Properties predicted by machine learning for materials that may not exist (not first-principles results)

crystal & space group & method & remark & result \\
\hline
copper germanide (100) [Pmmn]/zirconium nitride (100) [Fm-3m] interface, lattice match 2 & - & ML-r2SCAN+rVV10 & this method failed a lab check & work per unit area to separate the interface into two free surfaces 1.9 J/m^2 \\
Ag2AsGd5 & I4/mcm, no. 140 & ML-DFT (r2SCAN) & - & ΔEf -0.5 eV/atom \\